Compound & Symmetry & Theory & net magnetization [μ_B/atom] \\
\hline
BaCu3Mn2Ru2O12 & Pn-3 & ML-DFT (r2SCAN) & 0.172 \\
KCdVO$_{4}$ & Cmcm & ML-DFT (r2SCAN) & 0.000 \\